Formula & Symmetry & Case & Theory & Work function [eV] \\
\hline
LuBe13 & Fm-3c & (110) surface & ML-r2SCAN & 4.4 \\
Y2MnIn & Fm-3m & (110) surface & ML-r2SCAN & 3.6 \\
Mg2BiAg3 & R-3m & (21-31) surface & ML-r2SCAN & 4.0 \\
LaAgCu2 & Cmcm & (131) surface & ML-r2SCAN & 3.3 \\
Fe2Re & P4122 & (210) surface & ML-r2SCAN & 4.5 \\
NaCa6Co4Ge7 & Cmcm & (010) surface & ML-r2SCAN & 2.4 \\
Pt12Zn5 & P4/n & (001) surface & ML-r2SCAN & 5.0 \\
SrCu2As2 & I4/mmm & (112) surface & ML-r2SCAN+rVV10 & 4.0 \\